Estimates for ideal, clean interfaces

{"compound": "tetragonal AgAlSe2 (110)/tetragonal Si3Ge (210) [diamond structure (310)]", "method": "ML-estimated r2SCAN+rVV10", "interface separation energy [J/m2]": 1.37}
{"compound": "cubic YPd3 (110)/orthorhombic LaYO3 (110)", "method": "ML-estimated r2SCAN+rVV10", "remark": "this method failed a lab check: work of separation", "interface separation energy [J/m2]": 1.6}
{"compound": "tetragonal Ni3P (110)/rutile RuO2 (100)", "method": "ML-estimated r2SCAN+rVV10", "interface separation energy [J/m2]": 1.67}
{"compound": "cubic V3Ge (111)/hcp Os (0001)", "method": "ML-estimated r2SCAN+rVV10", "interface separation energy [J/m2]": 5.28}
{"compound": "cubic Yb (100)/rock-salt ThSe (100)", "method": "ML-estimated r2SCAN+rVV10", "interface separation energy [J/m2]": 1.01}
{"compound": "P63/mmc NbSe2(0001) on R-3m KNdS2(0001)", "method": "ML-estimated r2SCAN+rVV10", "remark": "this method failed a lab check: work of separation", "interface separation energy [J/m2]": 0.36}
{"compound": "bcc Mo (110)/rhombohedral YI3 (0001)", "method": "ML-estimated r2SCAN+rVV10", "remark": "this method failed a lab check: work of separation", "interface separation energy [J/m2]": 0.53}
{"compound": "α-Pt2Si (112)/cubic GaAs (110)", "method": "ML-estimated r2SCAN+rVV10", "remark": "this method failed a lab check: work of separation", "interface separation energy [J/m2]": 1.69}